# Predictions of a model fitted to DFT

Q: What does ML-HSE06 give for YHfF7 [Pmmn]?
A: The estimated direct gap Eg^dir is 9.10 eV.

Task: estimate the ML-r2SCAN result for rhombohedral NaLuO2 [R-3m, rhombohedral] (at 300 K).
Answer: mode-heat-capacity-weighted average anharmonic linewidth as a percentage of frequency 1.95